Machine-learning estimates, not calculations

{"formula": "SiC", "case": "+2 state of the I_Si–V_Si complex, 3C", "xc": "ML-predicted r2SCAN", "long-range migration barrier [eV]": 5.56}
{"formula": "zinc-blende GaAs", "case": "interstitially diffusing Pd carrying total charge +1", "xc": "ML-estimated r2SCAN", "migration barrier [eV]": 0.24}